Estimated by a model fitted to DFT

Formula  Method  Remark  Work of separation [J m⁻²]
Pnma PtSi(011) on P63/mmc WB2(0001)  estimated r2SCAN+rVV10  -  4.01
VN(100) (Fm-3m) deposited on V<sub>3</sub>Sn(111) (Pm-3n)  estimated r2SCAN+rVV10  -  3.19
Al(110) (Fm-3m) deposited on IrGe<sub>4</sub>(10-11) (P3<sub>1</sub>21)  estimated r2SCAN+rVV10  -  1.7
Ir(001) on YF3(111) (β-YF3 structure)  estimated r2SCAN+rVV10  this method failed a lab check: a work of adhesion's change between two substrates  0.66
BaPd(010) (Cmcm) deposited on Cu<sub>15</sub>Si<sub>4</sub>(110) (I-43d)  estimated r2SCAN+rVV10  -  1.87
P-1 Nb2Se9(001) on P-4m2 AlInAs2(001) [zincblende (100)]  estimated r2SCAN+rVV10  -  0.55
Hf(0001) (P6<sub>3</sub>/mmc) deposited on W(100) (Im-3m)  estimated r2SCAN+rVV10  -  5.54
CuSe<sub>2</sub>(010) (Pnnm) deposited on ThRh<sub>3</sub>(100) (Pm-3m)  estimated r2SCAN+rVV10  -  3.32
ZrB<sub>12</sub>(111) (Fm-3m) deposited on SrPd<sub>5</sub>(0001) (P6/mmm)  estimated r2SCAN+rVV10  -  4.58
Dy(0001) (P6<sub>3</sub>/mmc) deposited on GaN(0001)A (P6<sub>3</sub>mc)  estimated r2SCAN+rVV10  this method failed a lab check: work of separation  4
PdCoO<sub>2</sub>(01-15) (R-3m) deposited on SrZrO<sub>3</sub>(100) (Pm-3m)  estimated r2SCAN+rVV10  this method failed a lab check: work of separation  1.61
Pb(001)/C40-structured NbSi<sub>2</sub>(11−21) interface  estimated r2SCAN+rVV10  this method has passed no lab check, and failed one on pairs that react  1.44